cubic SrS(100)/tetragonal Ba<sub>2</sub>CaWO<sub>6</sub>(001) interface by ML-r2SCAN+rVV10 with HSE06 band edges -> valence band offset of SrS with respect to Ba<sub>2</sub>CaWO<sub>6</sub> 1.56 eV
CsBaPO4 in P21/m by ML-r²SCAN -> modulus of rigidity (G) 12.5 GPa
InAg<sub>9</sub>Cr<sub>2</sub> in P4/mmm by ML-r²SCAN -> formation energy per atom 0.06 eV atom⁻¹
Rh<sub>8</sub>Ru<sub>5</sub>YCa<sub>2</sub> in P4/nmm by ML-r²SCAN -> K<sub>0</sub> 167 GPa
GeO in P4/nmm, (001) surface by ML-r²SCAN -> E<sub>vac</sub> − E<sub>VBM</sub> 4.61 eV
Pd<sub>4</sub>Ag<sub>8</sub>Co<sub>2</sub>GaLa<sub>7</sub> in R-3m by ML-r²SCAN -> modulus of rigidity (G) 22.6 GPa
Pr2VSbO8 in I-4m2 by ML-HSE (remark: 4f levels left out) -> estimated band gap 4.73 eV
melt-quenched amorphous Nb<sub>56</sub>Ga<sub>22</sub>Te<sub>13</sub>Sb<sub>9</sub> by ML-r2SCAN with HSE06's shift (remark: a learned potential made the glass; this method failed a lab check) -> estimated optical band gap E<sub>g</sub> from the Tauc plot 2.38 eV
Rh<sub>6</sub>PdHg<sub>3</sub>Ni<sub>3</sub>Sc<sub>4</sub> in Cmmm, neutral vacancy on the Hg sublattice (VHg), Hg-rich regime by ML-r²SCAN -> formation energy E<sub>f</sub> 1.00 eV
K2ZrF6 in P-3m1 by ML-r²SCAN (remark: without LO-TO splitting) -> ω<sub>max</sub>(Γ) 581 cm⁻¹
BaCa3Br8 in Fmm2, (100) surface by ML-r²SCAN -> E<sub>vac</sub> − E<sub>VBM</sub> 7.14 eV
amorphous La47Bi28Ti25 oxide by ML-r2SCAN+rVV10 (remark: a learned potential made the glass) -> ΔE<sub>f</sub> -3.02 eV atom⁻¹